{"compound": "CuAl3O5", "space_group": "P-1", "system": "at 300 K", "method": "ML-r2SCAN", "monoisotopic lattice thermal conductivity [W/(m K)]": 20.4}